# A fitted model's guesses for known or invented materials (not calculations)

At the ML-r2SCAN+rVV10 level, a-Al2O3-Y2O3-HfO2 (molar ratio 60.9:20.9:18.2) (remark: a learned potential made the glass) shows a Young's modulus of 137 GPa.
At the ML-r2SCAN meta-GGA level, VCuGe2 (P4/nmm, #129) shows a predicted bandgap of 0.00 eV.
According to ML-RPBE, a (001) slab of NbV3O10 (P-4m2, #115) has a RPBE-calculated carbon adsorption energy ΔE_C* of 4.11 eV.
At the ML-r2SCAN with HSE06 band edges level, an aluminum dopant on a rhodium site (Al_Rh) in RhTa7Nb7TcO40 (Cm, #8) (remark: further charges may be stable) shows a transition level ε(0/-) measured from the VBM of 2.26 eV.